Machine-learning estimates, not calculations

ML-hybrid DFT (HSE06) run on monoclinic HfO2 in P2_1/c, #14, defect pair of an interstitial vanadium atom and bromine at the oxygen position (remark: shallow levels aren't counted) finished: (-1/-2) double acceptor level above the valence band = 5.36 eV